Surrogate-model predictions

1. ordered Hf0.5Zr0.5O2 in Pc, No. 7, In substituting for Hf paired with Sr substituting for Hf, an ordered alloy: ML-predicted HSE06 (remark: shallow levels aren't counted) E(-1/-3) - E_VBM 1.53 eV
2. HfO2 in Pca21, Mn on Hf's site next to Na on Hf's site: ML-HSE06 (remark: shallow levels aren't counted) E(-3/-4) - E_VBM 2.73 eV
3. indium gallium zinc oxide (InGaZnO4) in P2/m, No. 10, Be substituting for In paired with Si substituting for Ga, an ordered alloy: ML-estimated HSE06 (remark: shallow levels aren't counted) E(+1/0) - E_VBM 0.53 eV
4. rutile titanium(IV) oxide, F interstitial paired with an O interstitial: surrogate HSE06 (remark: shallow levels aren't counted) E(+3/+2) - E_VBM 0.42 eV
5. ZB indium monophosphide, C substituting for In paired with an In vacancy defect: ML-predicted HSE06 (remark: shallow levels aren't counted) E(0/-1) - E_VBM 0.53 eV
6. beta-Si3N4 in P63/m, O on N's site next to interstitial C: ML-predicted HSE06 (remark: shallow levels aren't counted) E(-1/-3) - E_VBM 5.47 eV
7. zinc-blende Si0.5Ge0.5, P substituting for Si paired with the Na interstitial, an ordered alloy: ML-predicted HSE06 (remark: shallow levels aren't counted) E(+2/0) - E_VBM 0.82 eV